{"formula": "intermetallic HfNb2Mo3", "sg": "P4/mmm", "xc": "ML-r2SCAN meta-GGA", "C12 [GPa]": 148}
{"formula": "Sc3Ge2S", "sg": "P63/mmc", "xc": "ML-r2SCAN meta-GGA", "C12 [GPa]": 61}
{"formula": "intermetallic Ca2PdPtBi4", "sg": "Amm2", "xc": "ML-r2SCAN meta-GGA", "C12 [GPa]": 51}
{"formula": "CuMgTe4", "sg": "P2/m", "xc": "ML-r2SCAN+rVV10", "C12 [GPa]": 32}